Surrogate-model predictions

monoclinic HfO2 (space group P21/c), Al_Hf-Sr_Hf complex | ML-estimated HSE06 | pair binding energy at total charge 0: 1.73 eV